crystal; symmetry; method; CBM effective mass [m0]
Sr12Al14O33; P1; ML-r²SCAN; 0.50
Cu2ZnFe2(PO4)4; C2/m; ML-r2SCAN+U; 21.7